A fitted model's guesses for possibly hypothetical materials (not simulated directly)

When the neutral La vacancy in AgLa₃SiS₇ (P6₃) (La-rich) is calculated with ML-r²SCAN, the energy of formation is 9.26 eV.